Estimates, from a fitted model

For each compound: ML-estimated out-of-plane lattice constant [Å]; ML-estimated heat of formation [eV/atom]; ML-estimated Debye temperature [K]; ML-estimated volume per atom V₀ [Å³]
NiLi2BaP2O8 (No. 164) = 11.1, -2.64, 500, 11.56
Fe1.4Rh0.6O3 (R-3c) = 16.0, -1.50, 520, 10.23
TiNdSi (No. 129) = 7.7, -0.69, 320, 21.5
YSeBr (P4/nmm) = 12.3, -2.16, 190, 30.4
YSbO4 (P42/mnm) = 5.9, -2.70, 490, 12.79
GdLa (No. 166) = 17.6, -0.06, 150, 34.8
Ca3Mn1.5Ni0.5O6 (No. 167) = 13.6, -2.69, 520, 11.74
EuAl2.84Ga1.16 (No. 139) = 11.8, -0.42, 320, 20.9